Estimates for ideal, clean interfaces

crystal  method  remark  result
Hf (0001)–MgCO₃ (101̄4) (calcite structure) interface  ML-estimated r2SCAN+rVV10  this method failed a lab check: a work of adhesion's change between two substrates  separation work 0.9 J m-2
P3̄m1 SiTe₂ (0001) on a Fm3̄m KCl (100) substrate  ML-estimated r2SCAN+rVV10  this method failed a lab check: work of separation  ideal work of separation (W_sep) 0.2 J m-2
Pm-3m YPd3(111) on P6222 NbGe2(0001)  ML-estimated r2SCAN+rVV10  -  ideal work of separation (W_sep) 3.1 J m-2
R3̄m KHoS₂ (101̄4) on an I4/mmm Ba₂PbO₄ (112) substrate  ML-estimated r2SCAN+rVV10  -  ideal work of separation (W_sep) 0.7 J m-2
P63/mmc SrAgP(10-10) on Pnma SnS(100)  ML-estimated r2SCAN+rVV10  -  ideal work of separation (W_sep) 0.6 J m-2
Pmn2₁ Cu₂MgSiS₄ (010) on a P3₁21 GeO₂ (101̄0) substrate  ML-estimated r2SCAN+rVV10  -  ideal work of separation (W_sep) 0.9 J m-2
Pm3̄m HoHg (111) on a Pm3̄m RuAl (100) substrate  ML-estimated r2SCAN+rVV10  -  ideal work of separation (W_sep) 4.1 J m-2
Fm3̄m NiSi₂ (110) on a Pm3̄m TiRu (111) substrate  ML-estimated r2SCAN+rVV10  -  ideal work of separation (W_sep) 4.4 J m-2
Fm-3m Rh(111) on P63/mmc Ta3AlC2(0001)  ML-estimated r2SCAN+rVV10  -  ideal work of separation (W_sep) 6.2 J m-2
I4/m Nb21S8(110) on I4/mmm ZrH2(101)  ML-estimated r2SCAN+rVV10  -  ideal work of separation (W_sep) 2.9 J m-2
I4/mmm TiGa₃ (001) on a C2/m In₂Si₂O₇ (110) substrate  ML-estimated r2SCAN+rVV10  this method failed a lab check: work of separation  ideal work of separation (W_sep) 2.1 J m-2
Cmcm Pd₃Te₂ (010) on a Fm3̄m Cu (111) substrate  ML-estimated r2SCAN+rVV10  -  ideal work of separation (W_sep) 2.2 J m-2
Cmcm Y₃Ge₄ (001) on a Pbam Bi₂Al₄O₉ (010) substrate  ML-estimated r2SCAN+rVV10  this method failed a lab check: work of separation  ideal work of separation (W_sep) 0.8 J m-2
I4/mmm In (101) on a Fm3̄m Li₂S (110) substrate  ML-estimated r2SCAN+rVV10  this method failed a lab check: work of separation  ideal work of separation (W_sep) 0.4 J m-2
CuPd (110)–Nb₂C (0001) (anti-CdI2 structure) interface  ML-estimated r2SCAN+rVV10  this method has passed no lab check, and failed one on pairs that react  separation work 4.7 J m-2
Fm-3m Ir(111) on P-3m1 TiTe2(0001)  ML-estimated r2SCAN+rVV10  -  ideal work of separation (W_sep) 1.6 J m-2
F4̄3m GaSb (110) on an Ia3̄ Ho₂O₃ (110) substrate  ML-estimated r2SCAN+rVV10  -  ideal work of separation (W_sep) 0.5 J m-2
P4/mmm FePt (001) on a P2₁/m HfSe₃ (001) substrate  ML-estimated r2SCAN+rVV10  this method failed a lab check: work of separation  ideal work of separation (W_sep) 2.3 J m-2
Pm3̄m VRh₃ (110) on a Fm3̄m Pd (100) substrate  ML-estimated r2SCAN+rVV10  -  ideal work of separation (W_sep) 4.9 J m-2
Pm-3m LaSn3(110) on Fm-3m La(111)  ML-estimated r2SCAN+rVV10  -  ideal work of separation (W_sep) 2.3 J m-2
Pm-3m ScAl3(110) on Pnma LaScO3(100)  ML-estimated r2SCAN+rVV10  this method failed a lab check: work of separation  ideal work of separation (W_sep) 2 J m-2
C2/m TaAs₂ (201̄) on a Fd3̄m Ge (110) substrate  ML-estimated r2SCAN+rVV10  this method failed a lab check: work of separation  ideal work of separation (W_sep) 1.6 J m-2
P4/nmm ZrSiSe (001) on an I4/mmm Ba₂ZrS₄ (001) substrate  ML-estimated r2SCAN+rVV10  this method failed a lab check: work of separation  ideal work of separation (W_sep) 0.4 J m-2
Pm-3m HfRu(100) on P-3m1 MgBr2(0001)  ML-estimated r2SCAN+rVV10  this method failed a lab check: work of separation  ideal work of separation (W_sep) 0.7 J m-2
Cmc2₁ Ge₂ON₂ (110) on a C2/c SnNb₂O₆ (100) substrate  ML-estimated r2SCAN+rVV10  -  ideal work of separation (W_sep) 1.3 J m-2
I4̄ Zr₃Te (100) on a Pnnm CrB₄ (101) substrate  ML-estimated r2SCAN+rVV10  -  ideal work of separation (W_sep) 3.4 J m-2
P4/mmm NbRu (111) on a Pm3̄m UO₃ (100) substrate  ML-estimated r2SCAN+rVV10  this method failed a lab check: work of separation  ideal work of separation (W_sep) 3.1 J m-2
Fm3̄m PrH₂ (110) on a Fd3̄m TiW (110) [bcc (110)] substrate  ML-estimated r2SCAN+rVV10  -  ideal work of separation (W_sep) 2.2 J m-2
Pna2₁ BeSiN₂ (100) on a R3̄m Ba₃P₂O₈ (0001) substrate  ML-estimated r2SCAN+rVV10  -  ideal work of separation (W_sep) 1.5 J m-2
I4/mmm Hf₃Te₂ (001) on a P6̄m2 MoC (101̄1) substrate  ML-estimated r2SCAN+rVV10  -  ideal work of separation (W_sep) 1.2 J m-2
I4/mmm WSi2(001) on Cmcm ScGe2(010)  ML-estimated r2SCAN+rVV10  -  ideal work of separation (W_sep) 2.7 J m-2
P63/mmc Re(10-11) on Pm-3m ScAl3(111)  ML-estimated r2SCAN+rVV10  -  ideal work of separation (W_sep) 4.6 J m-2